Estimated by a model fitted to DFT

Within surrogate HSE06, a nearest-neighbor pair of substitutional Zn on the Cd sublattice and a C atom occupying a Te site in zinc-blende CdTe in F-43m is found to have a binding energy (positive if they attract) (between neutral defects) of 0.1 eV. Interstitial C next to interstitial H in rock-salt MgO was studied in ML-HSE06 (remark: shallow levels aren't counted), where its transition level above valence band (+5/+3) equals 1.03 eV. A nearest-neighbor pair of nitrogen in place of one oxygen atom and barium in place of one zirconium atom in monoclinic ZrO2 in P21/c was studied in estimated HSE06, where its binding energy evaluated at the conduction band's bottom equals -0.72 eV. A complex of Se occupying one O site and Mg on the Ti sublattice at nearest-neighbour separation in anatase (TiO2) was studied in ML-HSE06, where its binding energy (positive if they attract) (Mg_Ti(0) + Se_O(+6) → Mg_Ti–Se_O(+6)) equals 2.25 eV. The Fe_i-Ni_i pair in silicon was studied in ML-HSE06, where its binding energy (Fermi level at the conduction band's bottom) equals 0.18 eV. Within surrogate HSE06, the As_N-Sn_Al complex in wurtzite AlN is found to have a stabilization energy of the pair in As_N(+3) + Sn_Al(+1) → As_N–Sn_Al(+4) of -1.23 eV. Within ML-predicted HSE06, Be at a Ga site next to Mg at a Ga site in zinc-blende GaP is found to have a pair binding energy (Be_Ga(-1) + Mg_Ga(-1) → Be_Ga–Mg_Ga(-2)) of -0.32 eV. Within ML-estimated HSE06, a Be atom at an interstitial site next to an extra, interstitial H atom in cubic diamond (C) is found to have a binding energy (positive if they attract) (Fermi level at the valence band's top) of -0.18 eV. Within ML-HSE06, N at an O site next to a Sn atom occupying a Hf site in monoclinic HfO2 (remark: shallow levels aren't counted) is found to have a transition level above valence band (+2/-1) of 1.74 eV. Mobile interstitial Si, q = +1 in Ge (diamond-cubic) was studied in estimated r2SCAN, where its migration barrier equals 0.63 eV. Li on the Sn sublattice in the first coordination shell of interstitial Ni in rutile SnO2 in P42/mnm was studied in surrogate HSE06 (remark: shallow levels aren't counted), where its +1/-1 level below the conduction band minimum equals 1.55 eV. Within ML-estimated HSE06, an antimony atom occupying an aluminum lattice site paired with the vanadium interstitial in theta-alumina is found to have a binding energy Eb (positive means attraction) for neutral defects of 1.08 eV. The H interstitial directly beside Ni at an interstitial site in cubic In2O3 was studied in surrogate HSE06, where its binding energy with the Fermi level at mid-gap equals -0.62 eV. Within ML-HSE06, B on La's site next to Mg on Al's site in rhombohedral LaAlO3 in R-3c is found to have a binding energy at E_F = the conduction band's bottom of 0.01 eV. Within ML-r2SCAN, the As interstitial [+1] in GeO2 in P42/mnm (rutile) is found to have a migration enthalpy of 0.91 eV. Substitutional Fe on the Zn sublattice diffusing with a Zn vacancy, q = -2 in zinc-blende ZnTe was studied in surrogate r2SCAN, where its energy barrier for diffusion (excluding formation) equals 1.26 eV. The nearest-neighbour pair of Ti substituting for Zr and substitutional Y on the Hf site in HfZrO4 in Pc (an ordered alloy) was studied in estimated HSE06, where its binding energy for Ti_Zr(0) + Y_Hf(-1) → Ti_Zr–Y_Hf(-1) equals 0.13 eV. The N_O-Co_i pair in Cu2O in Pn-3m was studied in ML-HSE06, where its complex binding energy with E_F at the valence band's top equals 0.83 eV. Within surrogate HSE06, the Ni_Ga-O_i complex in beta-Ga2O3 in C2/m is found to have a binding energy of the complex formed via Ni_Ga(-1) + O_i(-2) → Ni_Ga–O_i(-3) of -0.34 eV. One Re atom in place of a host Si atom paired with the O-on-N substitution at nearest-neighbour distance in sinoite (Si2N2O) was studied in estimated HSE06 (remark: shallow levels aren't counted), where its (-1/-2) level measured from the valence band maximum equals 5.45 eV. Within ML-HSE06, La on Ca's site next to Re on Ca's site in α-CaF2 (remark: shallow levels aren't counted) is found to have a transition level above valence band (+4/+3) of 2.27 eV. Ge on Si's site next to Y on Si's site in alpha-quartz SiO2 was studied in ML-estimated HSE06, where its neutral binding energy equals 0.16 eV. Interstitial Be next to interstitial H in bulk hexagonal BN was studied in ML-estimated HSE06, where its energy gain upon Be_i(+2) + H_i(-1) → Be_i–H_i(+1) equals 4.12 eV. Sodium in place of one indium atom next to a Si_Ga substitution in InGaZnO4 in P2/m (an ordered alloy) was studied in surrogate HSE06, where its neutral-state association energy equals 2.99 eV.